{"formula": "amorphous Si21Sn12Te55Se12", "xc": "an ML model of a learned potential", "mass density [g/cm³]": 4.70}
{"formula": "amorphous Y54S46 oxide", "xc": "an ML model of a learned potential", "mass density [g/cm³]": 4.10}
{"formula": "amorphous germanium-silicon-selenium (18 at.% Ge, 12 at.% Si and 70 at.% Se)", "xc": "an ML model of a learned potential", "mass density [g/cm³]": 3.54}
{"formula": "a-Si25.6Mg6.8Ti3.2O64.4", "xc": "an ML model of a learned potential", "mass density [g/cm³]": 2.37}
{"formula": "amorphous As57Sr43 oxide", "xc": "an ML model of a learned potential", "mass density [g/cm³]": 4.12}
{"formula": "amorphous germanium-antimony-tellurium-selenium (34 at.% Ge, 12 at.% Sb, 36 at.% Te and 18 at.% Se)", "xc": "an ML model of a learned potential", "mass density [g/cm³]": 5.33}
{"formula": "amorphous phosphorus-selenium (33 at.% P and 67 at.% Se)", "xc": "an ML model of a learned potential", "mass density [g/cm³]": 3.82}
{"formula": "amorphous arsenic-sulfur (49 at.% As and 51 at.% S)", "xc": "an ML model of a learned potential", "mass density [g/cm³]": 3.21}
{"formula": "amorphous La38As36Al18Ti8 oxide", "xc": "an ML model of a learned potential", "mass density [g/cm³]": 4.76}
{"formula": "amorphous gallium-tellurium-selenium (7 at.% Ga, 61 at.% Te and 32 at.% Se)", "xc": "an ML model of a learned potential", "mass density [g/cm³]": 5.33}
{"formula": "amorphous germanium-antimony-selenium-sulfur (9 at.% Ge, 20 at.% Sb, 58 at.% Se and 13 at.% S)", "xc": "an ML model of a learned potential", "mass density [g/cm³]": 4.48}
{"formula": "amorphous gallium-arsenic-tellurium (23 at.% Ga, 35 at.% As and 42 at.% Te)", "xc": "an ML model of a learned potential", "mass density [g/cm³]": 5.10}
{"formula": "a-Si19.5Al8.2Sr6.7Y3O62.5", "xc": "an ML model of a learned potential", "mass density [g/cm³]": 3.04}
{"formula": "amorphous silicon-antimony-tellurium-selenium (12 at.% Si, 10 at.% Sb, 58 at.% Te and 20 at.% Se)", "xc": "an ML model of a learned potential", "mass density [g/cm³]": 4.99}
{"formula": "a-Mg24.5Ti10Si7.1O58.5", "xc": "an ML model of a learned potential", "mass density [g/cm³]": 3.27}
{"formula": "amorphous germanium-arsenic-selenium-sulfur (13 at.% Ge, 21 at.% As, 52 at.% Se and 14 at.% S)", "xc": "an ML model of a learned potential", "mass density [g/cm³]": 3.81}
{"formula": "a-Al23Si7.4Y6.6Sr1.9O61.1", "xc": "an ML model of a learned potential", "mass density [g/cm³]": 3.31}
{"formula": "a-Si33.9Ti1.4O53.1N11.7", "xc": "an ML model of a learned potential", "mass density [g/cm³]": 2.41}
{"formula": "a-Si29.3Sc8.8O42.1N19.8", "xc": "an ML model of a learned potential", "mass density [g/cm³]": 2.82}
{"formula": "amorphous arsenic-selenium-sulfur (22 at.% As, 58 at.% Se and 20 at.% S)", "xc": "an ML model of a learned potential", "mass density [g/cm³]": 3.77}
{"formula": "amorphous gallium-germanium-silicon (37 at.% Ga, 35 at.% Ge and 28 at.% Si)", "xc": "an ML model of a learned potential", "mass density [g/cm³]": 4.51}
{"formula": "a-Si28.8Sc5.5O65.8", "xc": "an ML model of a learned potential", "mass density [g/cm³]": 2.34}
{"formula": "a-Si24.2Al12.1Ti2.7O39N22", "xc": "an ML model of a learned potential", "mass density [g/cm³]": 2.77}
{"formula": "amorphous germanium-silicon-antimony-selenium (13 at.% Ge, 6 at.% Si, 39 at.% Sb and 42 at.% Se)", "xc": "an ML model of a learned potential", "mass density [g/cm³]": 4.99}